Surrogate-model predictions

1. hexagonal Nb3S4 (10-10) with a tetragonal V3B2 (110) overlayer: ML-estimated r2SCAN+rVV10 work of separation 3.18 J/m²
2. Sn(100) on GeO2(100) (rutile structure): ML-estimated r2SCAN+rVV10 (remark: this method failed a lab check: a work of adhesion's change between two substrates) work of separation 0.44 J/m²
3. tetragonal CuAl2 (110) with a fcc Rh (100) overlayer: ML-estimated r2SCAN+rVV10 work of separation 5.19 J/m²
4. trigonal TiS2 (0001) with a cubic FeRh (100) overlayer: ML-estimated r2SCAN+rVV10 (remark: this method failed a lab check: work of separation) work of separation 2.68 J/m²
5. tetragonal MnIr (112) with a tetragonal Zr5Te4 (100) overlayer: ML-estimated r2SCAN+rVV10 work of separation 2.18 J/m²
6. Pm-3m LuMg(100) on P31c Si3N4(10-10): ML-estimated r2SCAN+rVV10 (remark: this method failed a lab check: work of separation) work of separation 3.34 J/m²
7. La (001) deposited on TiO2-ended SrTiO3 (001): ML-estimated r2SCAN+rVV10 (remark: this method failed a lab check: a work of adhesion's change between two substrates) work of separation 2.6 J/m²
8. orthorhombic ScGe (111) with a tetragonal Mo2B (101) overlayer: ML-estimated r2SCAN+rVV10 work of separation 3.24 J/m²
9. Ibam Ba2ZnAs2(010) on P-3m1 MgAl2C2(10-11): ML-estimated r2SCAN+rVV10 work of separation 0.67 J/m²
10. β-TeO3 (10-11) with a trigonal Li2ZrF6 (10-10) overlayer: ML-estimated r2SCAN+rVV10 work of separation 0.74 J/m²
11. cubic SrMg (100) with a tetragonal TiAlN2 (110) [rock salt (100)] overlayer: ML-estimated r2SCAN+rVV10 work of separation 1.3 J/m²
12. tetragonal Ba2CaWO6 (001) with a tetragonal CuAl2 (110) overlayer: ML-estimated r2SCAN+rVV10 (remark: this method failed a lab check: work of separation) work of separation 1.59 J/m²